Task: estimate the ML-r2SCAN result for Nb2Ba3O8 [R-3m].
Answer: frequency of the strongest IR mode 772 cm⁻¹

Q: What does ML-r2SCAN give for Ga10Sc2Mg4Ca2Sr3 [P4/mmm]?
A: The Im ε_inter at ħω = 1.5 eV is 25.4.